Machine-learning estimates, not calculations

wurtzite AlN, Ag at a site normally held by Al as a nearest neighbour of Y on the Al sublattice | estimated HSE06 (remark: shallow levels aren't counted) | 0/-1 thermodynamic level (from VBM) 1.24 eV
c-Si, substitutional Ag on the Si site adjacent to one Ag atom in place of a host Si atom | surrogate HSE06 | binding energy when E_F lies at the valence band's top 1.47 eV
ceria (CeO2) in Fm-3m, interstitial Be beside P at an O site | surrogate HSE06 | reaction energy gain for P_O(-1) + Be_i(+2) → P_O–Be_i(+1) 1.06 eV
bixbyite Y2O3, Mg_Y-Be_i pair | ML-predicted HSE06 | stabilization energy of the pair in Mg_Y(-1) + Be_i(0) → Mg_Y–Be_i(-1) 0.31 eV
alpha-Al2O3 in R-3c, interstitial F beside Na replacing an Al atom | ML-predicted HSE06 | Fermi-level-dependent binding energy at mid-gap -0.21 eV
YF3 in Pnma, W on interstitial sites [+3], orthorhombic | estimated r2SCAN | migration energy 2 eV
wurtzite GaN, Hf_Ga substitutional defect paired with one Zr atom in place of a host Ga atom at nearest-neighbour distance | estimated HSE06 (remark: shallow levels aren't counted) | (+2/+1) level measured from the valence band maximum 3.01 eV
wurtzite BeO in P63mc, C on O's site next to La on Be's site | surrogate HSE06 (remark: shallow levels aren't counted) | ε(+5/+4) referenced to the valence band edge 0.28 eV